Estimates for ideal, clean interfaces

With surrogate r2SCAN+rVV10, we obtain for LaRh(001) (Cmcm) on Sr2SnS4(010) (Ama2) (remark: this method failed a lab check: work of separation) a work of separation of 1.7 J/m².